Machine-learning estimates for possibly hypothetical materials.

With ML-r2SCAN+rVV10 shifted to the HSE06 gap, we obtain for C26F2O2Rb26Ti in C2 a predicted onset above band gap of 0.17 eV. Calculations on Cd6Nd in P4/mmm with ML-DFT-r2SCAN yield a permittivity at 633 nm (ε2) of 24. With ML-DFT-r2SCAN, we obtain for Mg4Pd15Sn in P4/mmm a cohesive energy of 4.0 eV/atom. Calculations on BiMn2CO8 in Cmmm with ML-r2SCAN+U yield an interband ε2 (5 eV) of 3.6. Calculations on Ni30CdZnO32 in P4/mmm with ML-DFT-r2SCAN yield an electron polaron mass of 0.8 m_e. With ML-DFT-r2SCAN, we obtain for Sc3RhMg in C2/m a reflectance (450 nm) of 45 %. With ML-r2SCANh, of the electrons alone, at long wavelengths, we obtain for Sr2LiYbTaInO8 in P4/n a birefringence of 0.02. Calculations on BeH4Rb2 in Pnma with ML-DFT-HSE06 yield a predicted band gap with spin-orbit coupling of 5.8 eV.